Surrogate-model predictions

* Ta4N5(100) [I4/m]/InGaAs2(100) [P-4m2] [zincblende (110)] stack: ML-estimated r2SCAN+rVV10 (remark: this method failed a lab check: work of separation) work of separation 1.37 J/m²
* FeRh(100) [Pm-3m]/Ni3Ge(110) [Pm-3m] stack: ML-estimated r2SCAN+rVV10 work of separation 4.46 J/m²
* CaIr2P2(10-10) [P3_221]/SiO2(110) [I-42d] stack: ML-estimated r2SCAN+rVV10 work of separation 1.73 J/m²
* Pnma Cr3C2(100) on Pnma LaLuO3(100): ML-estimated r2SCAN+rVV10 (remark: this method failed a lab check: work of separation) work of separation 2.12 J/m²
* Cmc21 Cs2S3(010) on Fd-3m Si(100): ML-estimated r2SCAN+rVV10 work of separation 0.88 J/m²
* Ru(10-11) [P6_3/mmc]/CuSbS2(001) [Pnma] stack: ML-estimated r2SCAN+rVV10 (remark: this method failed a lab check: work of separation) work of separation 2.24 J/m²
* DyH2(110) [Fm-3m]/Cu6Sn5(100) [C2/c] stack: ML-estimated r2SCAN+rVV10 work of separation 1.56 J/m²
* Cr3C2(001) [Pnma]/NbTe4(110) [P4/mcc] stack: ML-estimated r2SCAN+rVV10 work of separation 2.25 J/m²
* Hf2Te(100) [C2/m]/La(0001) [P6_3/mmc] stack: ML-estimated r2SCAN+rVV10 work of separation 1.94 J/m²
* Pb(100) [Fm-3m]/WC(10-10) [P-6m2] stack: ML-estimated r2SCAN+rVV10 work of separation 1.6 J/m²
* MoO3(100) [Pnma]/SrSb2O6(10-12) [P-31m] stack: ML-estimated r2SCAN+rVV10 work of separation 0.37 J/m²
* Fd-3m Bi2Ru2O7(111) on R3m InSe(0001): ML-estimated r2SCAN+rVV10 (remark: this method failed a lab check: work of separation) work of separation 0.42 J/m²
* Na(111) [Im-3m]/ZrNi3(10-10) [P6_3/mmc] stack: ML-estimated r2SCAN+rVV10 work of separation 1.53 J/m²
* PtSn(10-10) [P6_3/mmc]/LaRh2(100) [Fd-3m] stack: ML-estimated r2SCAN+rVV10 work of separation 3.01 J/m²
* SrTiN2(001) [P4/nmm]/SrS(100) [Fm-3m] stack: ML-estimated r2SCAN+rVV10 work of separation 0.49 J/m²
* ZrIr3(100) [Pm-3m]/IrP3(100) [Im-3] stack: ML-estimated r2SCAN+rVV10 (remark: this method failed a lab check: work of separation) work of separation 4.77 J/m²